Estimates from a network trained on simulations for real and hypothetical materials (not simulated directly).

We ran ML-r²SCAN on a Sb2P3N7(1 1 0) slab (C2/c, monoclinic) and found that its E_vac − E_VBM is 5.66 eV.

We ran ML-r²SCAN on a Na2Y2AlBTeO10(0 1 0) slab (Cc, monoclinic) and found that its E_vac − E_VBM is 5.29 eV.

We ran ML-r2SCAN+rVV10 on a (1 0 0)-oriented surface of yttrium tantalum chloride (YTaCl8) (C2/c, monoclinic) and found that its E_vac − E_VBM is 8.07 eV.

When a (1 0 0)-oriented surface of palladium hafnium oxide (PdHfO4) (I41md, tetragonal) is calculated with ML-r²SCAN, the E_vac − E_VBM is 7.04 eV.

When a HgIn2Te3I2(0 1 0) slab (C2, monoclinic) is calculated with ML-r2SCAN+rVV10, the E_vac − E_VBM is 5.85 eV.

When a Ti7BiP16Se48(1 0 0) slab (P41, tetragonal) is calculated with ML-r2SCAN+rVV10, the E_vac − E_VBM is 5.34 eV.

When a GeSe2F10(1 0 0) slab (C2/c, monoclinic) is calculated with ML-r2SCAN+rVV10, the E_vac − E_VBM is 8.92 eV.

When a (0 0 1)-oriented surface of yttrium cobalt manganese oxide (YCoMnO5) (P21/c, monoclinic) is calculated with ML-r²SCAN, the E_vac − E_VBM is 5.21 eV.